At the ML-r²SCAN+rVV10 with HSE06 band edges level, NaF(100) contacted by Cu(111) (remark: this method failed a lab check) shows an electron Schottky barrier of 4.02 eV. According to ML-r²SCAN+rVV10 with HSE06 band edges, BiOCl(001) contacted by NdHg(110) (remark: this method failed a lab check; 4f levels left out) has an electron Schottky barrier of -0.35 eV. According to ML-r²SCAN+rVV10 with HSE06 band edges, Pnma PdSi(101) on Fm-3m SrS(100) (remark: this method failed a lab check) has an electron Schottky barrier of 1.29 eV. According to ML-r²SCAN+rVV10 with HSE06 band edges, BPO₄(100) contacted by PtCoO₂(0001) (remark: this method failed a lab check) has an electron Schottky barrier of 4.37 eV. According to ML-r²SCAN+rVV10 with HSE06 band edges, Pnma Ni2Si(100) on P42/mnm RuIn3(001) (remark: this method failed a lab check) has an electron Schottky barrier of 0.32 eV. According to ML-r²SCAN+rVV10 with HSE06 band edges, P-6m2 ZrTe(11-20) on R-3m AgGaO2(11-20) (remark: this method failed a lab check) has an electron Schottky barrier of 0.12 eV. At the ML-r²SCAN+rVV10 with HSE06 band edges level, LaCuO₂(01-12) contacted by NdSb(100) (remark: this method failed a lab check; 4f levels left out) shows an electron Schottky barrier of 1.26 eV. According to ML-r²SCAN+rVV10 with HSE06 band edges, Fm-3m LaBi(100) on R-3m Bi2Te3(0001) (remark: this method failed a lab check) has an electron Schottky barrier of -0.80 eV.